MgBrCl (space group Pnma) by ML-r²SCAN => r2SCAN gap without SOC 5.54 eV
KAcW2O8 (space group C2/c) by ML-r²SCAN => E_form (SOC) -2.80 eV/atom
Ti6O(10-11) [P-31c] on a TiO2(101) [I41/amd] substrate by ML-r2SCAN+rVV10 => closest atomic contact across the interface 1.90 Å
Rb2Ca3Tl2GaF16 (space group R-3m) by ML-r2SCAN+rVV10 => predicted minimum direct band gap with spin-orbit coupling 0.90 eV